Estimates, from a fitted model

Columns: ML-estimated energy of formation [eV/atom]; ML-estimated highest zone-center phonon frequency [cm⁻¹]
K$_{2}$AgHg$_{2}$Pt$_{3}$ | -0.19, 220
Sb$_{2}$W$_{2}$O$_{9}$ | -1.9, 960
CsAuBr4 (C2/c) | -0.9, 260
Ca$_{3}$CdRuO$_{6}$ | -2.4, 650
Lu2Al8Co | -0.43, 370
GaAs$_{2}$V | -0.43, 310
Cs$_{2}$B$_{2}$IF$_{13}$ | -2.6, 990
Fe$_{1.023}$Sb$_{0.25}$Bi$_{0.75}$ (P6$_{3}$/mmc) | 0.06, 230